Machine-learning estimates, not calculations

Compound, Theory, Interfacial work of separation [J m-2]
C15 YPt₂(110)/bcc V(110) junction, ML-predicted r²SCAN+rVV10, 4.53